ML-r2SCAN with HSE06 band edges predicts that La4Rh3 on ZnO(0001) (remark: this method failed a lab check) has an electron barrier of -0.46 eV.

ML-r2SCAN with HSE06 band edges gives YAu on top of AlGaN2(10-10) (remark: this method failed a lab check) an electron barrier of 1.77 eV.

ML-r2SCAN with HSE06 band edges gives ZrAg on top of SiGe(001) (remark: this method failed a lab check) an electron barrier of 0.45 eV.

ML-r2SCAN with HSE06 band edges predicts that MgEr on Si(111) (remark: this method failed a lab check; 4f levels left out) has an electron barrier of 0.26 eV.

ML-r2SCAN with HSE06 band edges predicts that dinickel phosphide on top of AlGaN2(0001) (remark: this method failed a lab check) has an electron barrier of 2.14 eV.

ML-r2SCAN with HSE06 band edges predicts that Sc3RuC4 on InAlP2(110) (remark: this method failed a lab check) has an electron barrier of 0.86 eV.

ML-r2SCAN with HSE06 band edges gives FeGe on GaAs(001) (remark: this method failed a lab check) an electron barrier of 0.63 eV.

ML-r2SCAN with HSE06 band edges gives Pd2B on AlN(0001) (remark: this method failed a lab check) an electron barrier of 2.90 eV.